Crystal, Symmetry, Functional, Electron effective mass m* [m_0]
Ra₃ThTe₇, Imm2, ML-r2SCAN+rVV10, 0.41